Estimates, from a fitted model

As discussed, the ML-estimated relative permittivity of MnWSe4 is 14.5.
Sample: KAsCSe. Known ML-estimated dielectric constant: 9.3.
By comparison, the ML-estimated zero-frequency dielectric constant of Na1.16In1.18Sb0.6336Ta0.0264O4 is 13.
Take the ML-estimated dielectric constant of Cl2H6Mg3O6Zn to be 9.